Machine-learning estimates for known or invented materials (not calculations):

When Ca12TaNbO16 (calcium tantalum niobium oxide) (space group Amm2, No. 38) is calculated with ML-DFT (r2SCAN), the bulk modulus K is 119 GPa.
We ran ML-r2SCAN+U+rVV10 on Cd4Al6O13 (cadmium aluminum oxide) (space group R-3, No. 148) and found that its bulk modulus K is 140 GPa.
We ran ML-DFT (r2SCAN) on Sc3Cu5Ni12GeAu2 (space group C222, No. 21) and found that its bulk modulus K is 173 GPa.
We ran ML-DFT (r2SCAN) on KNa3Cd4F12 (potassium sodium cadmium fluoride) (space group Im-3, No. 204) and found that its bulk modulus K is 65 GPa.